Rough figures, taken from calculations and perturbed at random

zinc-blende SiGe, complex of a silicon-site vacancy and a carbon-on-silicon substitution, atomically ordered alloy by approximate HSE06 (remark: C_Si–v_Si can rearrange into a lower defect; C_Si(0) can rearrange into a lower defect) => binding energy of the complex ((C_Si-V_Si)′ formed from C_Si^{×} + V_Si′, isolated defects minus complex) -0.03 eV
4H-silicon carbide, complex of a carbon-site vacancy and a titanium-on-silicon substitution by approximate HSE06 => binding energy of the complex ((Ti_Si-V_C)^{×} formed from Ti_Si^{×} + V_C^{×}, isolated defects minus complex) 2.17 eV
cubic yttria in Ia-3, complex of a zirconium-on-yttrium substitution and a zirconium-on-yttrium substitution by approximate HSE06 => binding energy of the complex ((Zr_Y-Zr_Y)^{×} formed from Zr_Y^{×} + Zr_Y^{×}, isolated defects minus complex) 0.29 eV
monoclinic gallium(III) oxide, complex of an oxygen-site vacancy and a calcium-on-gallium substitution by approximate HSE06 => binding energy of the complex (EF = Ev + Eg/2, isolated defects minus complex) 1.08 eV